Output of a DFT surrogate for possibly hypothetical materials (not calculations)

[ML-r2SCAN meta-GGA] Cu₂KPS₄ (I4̄2m, tetragonal) (remark: without LO-TO splitting): highest optical phonon frequency at Γ = 517 1/cm
[ML-r2SCAN meta-GGA] GaWY (Pnma, orthorhombic) (remark: without LO-TO splitting): highest optical phonon frequency at Γ = 237 1/cm
[ML-r2SCAN+rVV10] TiV10Te8As3 (Immm) (remark: without LO-TO splitting): highest optical phonon frequency at Γ = 279 1/cm
[ML-r2SCAN+rVV10] K5Te3 (I4/m) (remark: without LO-TO splitting): highest optical phonon frequency at Γ = 173 1/cm
[ML-r2SCAN+rVV10] KCaYBr6 (P-31c) (remark: without LO-TO splitting): highest optical phonon frequency at Γ = 233 1/cm
[ML-r2SCAN meta-GGA] Ac₂HPO₂ (Cmcm, orthorhombic) (remark: without LO-TO splitting): highest optical phonon frequency at Γ = 1806 1/cm
[ML-r2SCAN meta-GGA] RhCa₂NO₆ (P2₁/c, monoclinic) (remark: without LO-TO splitting): highest optical phonon frequency at Γ = 954 1/cm
[ML-r2SCAN+rVV10] Be3Cd3Se2S4 (P-4m2) (remark: without LO-TO splitting): highest optical phonon frequency at Γ = 568 1/cm
[ML-r2SCAN meta-GGA] Au₆TiBa₅O₁₀ (Fmm2, orthorhombic) (remark: without LO-TO splitting): highest optical phonon frequency at Γ = 700 1/cm
[ML-r2SCANh] CuMg2GaO4 (I-42m) (remark: without LO-TO splitting): highest optical phonon frequency at Γ = 666 1/cm
[ML-r2SCAN meta-GGA] Bi₅Ta₂La₉O₂₆ (Pnma, orthorhombic) (remark: without LO-TO splitting): highest optical phonon frequency at Γ = 763 1/cm
[ML-r2SCAN+rVV10] calcium nitride bromide (Ca₂NBr) (R3̄m, rhombohedral) (remark: without LO-TO splitting): highest optical phonon frequency at Γ = 448 1/cm
[ML-r2SCAN meta-GGA] FeCu₂SiS₄ (I4̄2m, tetragonal) (remark: without LO-TO splitting): highest optical phonon frequency at Γ = 488 1/cm
[ML-r2SCAN meta-GGA] Rb2Cu(SO4)2·6H2O (P21/c) (remark: without LO-TO splitting): highest optical phonon frequency at Γ = 3660 1/cm
[ML-PBEsol+U] Ta2TiGeRuO11 (P42nm) (remark: without LO-TO splitting): highest optical phonon frequency at Γ = 869 1/cm
[ML-r2SCAN0] LiInO2 (Pnma) (remark: without LO-TO splitting): highest optical phonon frequency at Γ = 679 1/cm
[ML-r2SCAN+rVV10] In₂MnAgSe₄ (I4̄2m, tetragonal) (remark: without LO-TO splitting): highest optical phonon frequency at Γ = 213 1/cm
[ML-r2SCAN meta-GGA] Mo₂SnBe₂Ba₂P₂O₁₇ (C2/c, monoclinic) (remark: without LO-TO splitting): highest optical phonon frequency at Γ = 1122 1/cm
[ML-r2SCAN meta-GGA] Bi₃Cr₃V₂Al₃O₂₃ (R3̄m, rhombohedral) (remark: without LO-TO splitting): highest optical phonon frequency at Γ = 1081 1/cm
[ML-r2SCAN meta-GGA] Gd₄Te₇ (P4̄m2, tetragonal) (remark: without LO-TO splitting): highest optical phonon frequency at Γ = 166 1/cm
[ML-r2SCAN meta-GGA] Sn₅Cu₂NbScBa₆ (R3m, rhombohedral) (remark: without LO-TO splitting): highest optical phonon frequency at Γ = 222 1/cm
[ML-r2SCAN meta-GGA] lanthanum aluminum oxide (LaAlO₃) (P6₃cm, hexagonal) (remark: without LO-TO splitting): highest optical phonon frequency at Γ = 782 1/cm
[ML-r2SCAN meta-GGA] ThBa₂Si₈O₂₀ (I422, tetragonal) (remark: without LO-TO splitting): highest optical phonon frequency at Γ = 1196 1/cm
[ML-r2SCAN+U] Mn₃BeO₇ (R3̄, rhombohedral) (remark: without LO-TO splitting): highest optical phonon frequency at Γ = 809 1/cm